Estimates for ideal, clean interfaces

Crystal & Method & Remark & Interfacial work of separation [J/m²] \\
\hline
cubic niobium-germanium (111)/fcc palladium (111) & ML-estimated r²SCAN+rVV10 & - & 4.47 \\
tetragonal FeNi (100)/orthorhombic lanthanum chromite (100) & ML-estimated r²SCAN+rVV10 & this method failed a lab check: work of separation & 1.42 \\
cubic boron arsenide (111)B/rhombohedral aluminum carbide (0001) & ML-estimated r²SCAN+rVV10 & - & 1.89 \\
cubic HoTl (100)/monoclinic titanium trisulfide (001) & ML-estimated r²SCAN+rVV10 & this method failed a lab check: work of separation & 3.26 \\